ML estimates for possibly hypothetical materials.

formula, symmetry, system, method, remark, result
amorphous Hf0.7Zr0.3O1.71N0.19 on 4H-SiC, -, -, ML-r2SCAN with hybrid band edges, a learned potential made the glass; this method failed a lab check, electron barrier height 0.4 eV
ScGaTe3, Cmc21, N on Te's site, ML-HSE06 hybrid DFT, further charges may be stable, (0/−1) CTL above the VBM 0.0 eV
orthorhombic CaLa₂Se₃, "Immm, No. 71", (102) surface, ML-r2SCAN meta-GGA, -, surface energy 0.6 J/m2
Hf4Th3GaPN5, P31m, (0001) surface, ML-DFT-LDA, -, work function 4.3 eV